Estimates for ideal, clean interfaces

Within ML-r2SCAN+rVV10, Fm-3m NiSi2(111) on Pm-3n Cr3Si(111) is found to have an ideal work of separation of 4.82 J/m².
rhombohedral MoB₂(101̄4)/orthorhombic AlGaN₂(010) [wurtzite (10-10)] was studied in ML-r2SCAN+rVV10 (remark: this method failed a lab check: work of separation), where its ideal work of separation equals 2.43 J/m².
cubic TiRu(100)/tetragonal Bi₂O₂Se(101) was studied in ML-r2SCAN+rVV10 (remark: this method failed a lab check: work of separation), where its ideal work of separation equals 3.24 J/m².
Within ML-r2SCAN+rVV10, cubic Li₂Se(111)/rhombohedral Al₂O₃(0001) is found to have an ideal work of separation of 1.39 J/m².
Within ML-r2SCAN+rVV10, cubic PtSn₂(111)/tetragonal ZrAl₃(001) is found to have an ideal work of separation of 1.69 J/m².
Cmcm YGe(001) on P63/mmc Cd(0001) was studied in ML-r2SCAN+rVV10, where its ideal work of separation equals 1.38 J/m².
Within ML-r2SCAN+rVV10, Hf(0001) on KCl(110) (rock salt structure) (remark: this method failed a lab check: a work of adhesion's change between two substrates) is found to have an ideal work of separation of 0.72 J/m².
L12 NbIr₃(110)/NaTl-type LiGa(111) was studied in ML-r2SCAN+rVV10, where its ideal work of separation equals 3.78 J/m².
tetragonal PdHg(101)/monoclinic NbAs₂(101̄) was studied in ML-r2SCAN+rVV10, where its ideal work of separation equals 1.48 J/m².
Within ML-r2SCAN+rVV10, tetragonal CoPt(101)/tetragonal K₂PtCl₄(201) (remark: this method failed a lab check: work of separation) is found to have an ideal work of separation of 0.46 J/m².
cubic ZrB₁₂(110)/cubic VH₂(110) was studied in ML-r2SCAN+rVV10, where its ideal work of separation equals 3.64 J/m².
Within ML-r2SCAN+rVV10, anti-ThCr2Si2-type La₂BiO₂(101)/cubic Ca(100) is found to have an ideal work of separation of 1.78 J/m².
tetragonal MnIr(101)/cubic CdTe(111)B was studied in ML-r2SCAN+rVV10 (remark: this method failed a lab check: work of separation), where its ideal work of separation equals 1.65 J/m².
Pbam Ru5Si3(010) on Pnma ZrGe(001) was studied in ML-r2SCAN+rVV10, where its ideal work of separation equals 3.32 J/m².
double perovskite Ca₃WO₆(001)/orthorhombic TlF(001) was studied in ML-r2SCAN+rVV10, where its ideal work of separation equals 1.21 J/m².
Within ML-r2SCAN+rVV10, P3121 BeF2(01-11) on F-43m BP(110) is found to have an ideal work of separation of 0.65 J/m².
Fm-3m Au(100) on Fm-3m HoS(100) was studied in ML-r2SCAN+rVV10, where its ideal work of separation equals 1.97 J/m².
tetragonal Nb₅Te₄(110)/fcc Pt(100) was studied in ML-r2SCAN+rVV10, where its ideal work of separation equals 2.55 J/m².
fcc Ag(100)/tetragonal Mn₂Au(001) was studied in ML-r2SCAN+rVV10, where its ideal work of separation equals 2.22 J/m².
Within ML-r2SCAN+rVV10, I4/mcm Mo2B(211) on Fm-3m YH2(110) is found to have an ideal work of separation of 2.33 J/m².
Within ML-r2SCAN+rVV10, rock-salt InTe(110)/tetragonal CdZnTe₂(001) [zincblende (100)] (remark: this method failed a lab check: work of separation) is found to have an ideal work of separation of 0.48 J/m².
C2/m NbAs2(10-1) on Fm-3m TbN(100) was studied in ML-r2SCAN+rVV10 (remark: this method failed a lab check: work of separation), where its ideal work of separation equals 1.1 J/m².
Within ML-r2SCAN+rVV10, Fd-3m HfMo2(100) on P63/mmc Ta2GaC(0001) is found to have an ideal work of separation of 4.93 J/m².
Within ML-r2SCAN+rVV10, the Ba(110)/HfO₂(100) (polar orthorhombic hafnia structure) interface (remark: this method failed a lab check: a work of adhesion's change between two substrates) is found to have an ideal work of separation of 1.3 J/m².
wurtz-stannite Cu₂MgSiS₄(010)/hexagonal LaSeF(0001) was studied in ML-r2SCAN+rVV10, where its ideal work of separation equals 0.44 J/m².
hexagonal Nb₄AlC₃(0001)/orthorhombic AuSn₄(010) was studied in ML-r2SCAN+rVV10, where its ideal work of separation equals 3.01 J/m².
I-42d AgGaTe2(110) on R-3m KErS2(10-14) was studied in ML-r2SCAN+rVV10, where its ideal work of separation equals 0.46 J/m².
P4/nmm TmOI(001) on Pn-3m Ag2O(100) was studied in ML-r2SCAN+rVV10, where its ideal work of separation equals 0.53 J/m².
hexagonal YGa₂(101̄1)/cubic Li₂Te(111) was studied in ML-r2SCAN+rVV10 (remark: this method failed a lab check: work of separation), where its ideal work of separation equals 0.73 J/m².
C49 ZrSi₂(021)/hexagonal NbAu₂(112̄0) was studied in ML-r2SCAN+rVV10, where its ideal work of separation equals 3.23 J/m².
Within ML-r2SCAN+rVV10, rock-salt NdS(100)/tetragonal TiGa₃(001) is found to have an ideal work of separation of 1.47 J/m².
Within ML-r2SCAN+rVV10, orthorhombic SrSn(001)/monoclinic Ga₄GeO₈(001) (remark: this method failed a lab check: work of separation) is found to have an ideal work of separation of 1.33 J/m².